A fitted model's guesses for known or invented materials (not first-principles results).

With ML-r2SCAN, we obtain for Sn in Al at 550 K a ΔG_seg (bulk → GB) of -0.67 eV.
Calculations on amorphous SiTaON (23.9 at.% Si, 11.2 at.% Ta, 42.8 at.% O and 22.1 at.% N) with ML-r2SCAN (remark: a learned potential made the glass) yield a formation energy of -2.17 eV/atom.
With an ML model of a dielectric-dependent hybrid+SOC, we obtain for β-Al0.25In0.5Ga1.25O3/β-Al1.25Ga0.75O3 on β-Al0.5In0.5GaO3(010) (remark: this method failed a lab check) a valence band offset Ev(β-Al0.25In0.5Ga1.25O3) − Ev(β-Al1.25Ga0.75O3) of 0.17 eV.
Calculations on amorphous Si47Ti30Bi14Ca9 oxide with ML-r²SCAN+rVV10 (remark: a learned potential made the glass) yield an E of 71 GPa.